A fitted model's guesses

Li2SrHfCl8 [P-1] was studied in ML-r²SCAN+rVV10, where its hole mass equals 3.7 m_e.
CsAg2NbSe4 [Ama2] was studied in ML-HSE06, where its predicted band gap equals 2.35 eV.
the NaIrPbH6 (210) surface [F-43m] was studied in ML-r²SCAN, where its ionization energy equals 5.03 eV.
Within ML-r²SCAN+rVV10 with HSE06 band edges, GeO2 (110) [P42/mnm] covered by TaN (10-10) [P-6m2], coincidence cell 2 (remark: this method failed a lab check) is found to have an electron barrier of 0.63 eV.